compound  functional  remark  result
Te0.85Ge0.09Se0.06 glass  ML-r2SCAN+D3  a learned potential made the glass  estimated band gap E_g excluding band-tail states 0.90 eV
S0.72Te0.18Ge0.1 glass  ML-HSE  a learned potential made the glass  estimated band gap E_g excluding band-tail states 2.22 eV
Se0.63Si0.37 glass  ML-r2SCAN+D3  a learned potential made the glass  estimated band gap E_g excluding band-tail states 2.37 eV
aluminum silicon lanthanum oxynitride glass (Al0.65Si0.26La0.09O0.902N0.486)  ML-r²SCAN  a learned potential made the glass  estimated energy gap including band tails 3.13 eV
Mg0.38Si0.33Y0.29O1.48 glass  ML-HSE  a learned potential made the glass  estimated energy gap including band tails 5.39 eV
amorphous S33Si29Te15Se23  ML-HSE  a learned potential made the glass  estimated band gap E_g excluding band-tail states 2.64 eV
amorphous Ge46Si14Se29Te11  ML-r2SCAN+D3  a learned potential made the glass  estimated band gap E_g excluding band-tail states 1.27 eV
amorphous Si41Y39Mg20 oxide  ML-HSE  a learned potential made the glass  estimated energy gap including band tails 5.55 eV